Predictions of a model fitted to DFT for materials that may not exist

When MnAl₆Fe₂Ge₃ [Pmmm] is calculated with ML-r2SCAN meta-GGA, the E_form is -0.11 eV atom⁻¹.

We ran ML-r2SCAN meta-GGA on RaSrAl₄S₈ [Imm2] and found that its E_form is -1.70 eV atom⁻¹.

We ran ML-r²SCAN+rVV10 on KMgHgCl₅ [C2/c] and found that its E_form is -1.70 eV atom⁻¹.

We ran ML-r2SCAN meta-GGA on Sr₂LaMg₉ [R-3m] and found that its E_form is -0.06 eV atom⁻¹.

We ran ML-r²SCAN+rVV10 on Rb₂Zr₂AlTe₉Pt₂ [Imm2] and found that its E_form is -0.86 eV atom⁻¹.

When Sc₄Mo₁₂N₂₁ [Cm] is calculated with ML-r2SCAN meta-GGA, the E_form is -0.91 eV atom⁻¹.

We ran ML-r²SCAN+rVV10 on Ac₂BiO₂ [Cmcm] and found that its E_form is -2.90 eV atom⁻¹.

When Si₂O₃(CN₂) [R32] is calculated with ML-r²SCAN+rVV10, the E_form is -1.76 eV atom⁻¹.